Formula	Symmetry	System	Method	Remark	Result
tetragonal Mn2MgSnSe4	I-4	-	ML-DFT-r2SCAN	-	electronic contribution to the dielectric constant from r2SCAN 7.1
Ru(0001) on a Ti-terminated Ti2AlN(0001) substrate	-	-	ML-r2SCAN+rVV10	this method failed a lab check	ideal work of separation (W_sep) 6.1 J m-2
Al2O3(0001) (R-3c) with a Ba3P2O8(0001) (R-3m) overlayer	-	-	ML-r2SCAN+rVV10 with HSE06 band edges	-	valence band step from Al2O3 to Ba3P2O8 0.2 eV
PtGeS	Pca21	(100) surface	ML-r2SCAN+rVV10	-	γ_surf 1.5 J m-2
NiGa on AlGaN2(0001)	-	-	ML-DFT-r2SCAN	-	interfacial energy γ 1.5 J m-2
trigonal FrAgGeF6	P312	point defect S_F, growth conditions giving the lowest defect formation energy	ML-r2SCAN with HSE06 band edges	further charges may be stable	defect formation energy E^f for a mid-gap Fermi level 2.5 eV
tetragonal CaSm2FeO5	I4/mcm	(102) surface	ML-DFT-r2SCAN	4f levels left out	valence band maximum below the vacuum level 3.1 eV
triclinic C12H18	P-1	-	ML-DFT-HSE06	-	estimated VBM–CBM gap 4.8 eV
triclinic Y2Be2HfO7	P-1	-	ML-DFT-r2SCAN	-	B_0 169 GPa
rhombohedral CdAl4P4Se	R3m	point defect P_Se	ML-r2SCAN+rVV10 with HSE06 band edges	further charges may be stable	(−/0) CTL above the VBM 0.6 eV
triclinic SrZr8Cu3PdN13	P1	-	ML-DFT-r2SCAN	-	effective mass of electrons 1.6 mₑ
tetragonal CaRh4Ge2	P4_2/mnm	(100) surface	an ML model of the study of adsorption in HSE06 (starting from r2SCAN+rVV10's structures)	-	energy of hydrogen adsorption with the Heyd–Scuseria–Ernzerhof (HSE06) functional -0.8 eV
MgAg2Ir2Pd	Imma	-	ML-DFT-HSE06	-	estimated VBM–CBM gap 0.0 eV
orthorhombic Sr6Y5	Immm	-	ML-DFT-r2SCAN	-	unscreened plasma frequency 1.4 eV
Cd4OS3	Pmn21	N on O's site	an ML model of the study of a defect (r2SCAN, against HSE06's band edges)	further charges may be stable	defect formation energy (DFE) with E_F at the center of the band gap, under defect-favoring growth conditions 3.1 eV
Al7CuNiTe12	P-1	-	ML-r2SCAN+rVV10	-	effective mass of electrons 2.2 mₑ